- cubic OsGa(210) surface (#198): ML-r2SCAN surface formation energy 2.0 J/m^2